Machine-learning estimates, not calculations

ML-predicted r²SCAN+rVV10 gives hexagonal AuSn (101̄0)/C15 NdPt₂ (100) an ideal work of separation (W_sep) of 2.5 J/m2.
ML-predicted r²SCAN+rVV10 predicts that hexagonal cobalt (0001)/cubic MgAu (110) has an ideal work of separation (W_sep) of 2.7 J/m2.